Formula & Space group & System & Functional & Remark & Result \\
\hline
V₃SnC & Pm3̄m, cubic & (100)-oriented surface & an ML model of the study of adsorption in HSE06 (starting from r²SCAN's structures) & - & O adsorption energy (HSE06) -2.04 eV \\
a-GeSbTe (atomic ratio Ge:Sb:Te = 59:11:30) & - & - & ML-r²SCAN+rVV10 & a learned potential made the glass & modulus of elasticity 42.4 GPa \\
Fe₃Co₂Al & P4/mmm, tetragonal & (103)-oriented surface & ML-r2SCAN meta-GGA & - & vacuum work function 4.83 eV \\
orthorhombic Bi₂GeO₅(100) with a tetragonal SrZnF₄(001) overlayer & - & - & ML-r²SCAN+rVV10 with HSE06 band edges & - & valence band offset (SrZnF₄ relative to Bi₂GeO₅) -2.12 eV \\
Cr₁₀Fe₃Ag₅Au₂O₄₀ & P4̄, tetragonal & - & ML-r²SCAN+U and HSE06 & - & static relative permittivity 9.3 \\
SrYAuBi₂S & Cmcm, orthorhombic & - & ML-r²SCAN+rVV10 & - & predicted band gap 0.00 eV \\
Ga16Si3GeSb8S4 & P-1 & at 300 K & ML-r²SCAN+rVV10 & - & κ_L (isotopically pure) 7.6 W m-1 K-1 \\
ErCoSi2 & Cmcm & - & ML-r2SCAN meta-GGA & 4f levels left out & predicted band gap 0.00 eV \\
Al₉In₂₁TeO₄₈ & R3̄, rhombohedral & - & ML-r2SCAN meta-GGA & - & lattice contribution to the thermal conductivity at 300 K (directional average, single isotope per element, r2SCAN + BTE) 7.3 W m-1 K-1 \\
Sr₄Y₆PoO₁₂ & I4̄3m, cubic & - & ML-r2SCAN meta-GGA & - & average electron effective mass 0.43 m0 \\
Sr₃B₂N₄ & Pnnm, orthorhombic & Te_N & ML-HSE06 hybrid DFT & further charges may be stable & trap level E_t − E_v (+/0) 2.53 eV \\
Zr₅Sc₅W₄N₁₀ & Pmn2₁, orthorhombic & (101)-oriented surface & ML-r2SCAN meta-GGA & - & surface energy 2.26 J/m^2 \\
SrO-terminated cubic perovskite-type SrTiO₃(001) covered by Ni(001) & - & - & ML-r²SCAN+rVV10 & this method failed a lab check & ideal work of separation 1.19 J/m^2 \\
In(001) contact to monolayer α-In₂Se₃ (octahedral In down) & - & - & ML-r²SCAN+rVV10 & - & rigid work of separation 0.51 J/m^2 \\
ZnCdSe₂ & P4̄m2, tetragonal & Si_Cd & ML-HSE06 hybrid DFT & further charges may be stable & trap level E_t − E_v (+/0) 1.63 eV \\
fluorite-type PbF₂(111) covered by Os(0001) & - & - & ML-r²SCAN+rVV10 with HSE06 band edges & - & electron barrier height 2.59 eV \\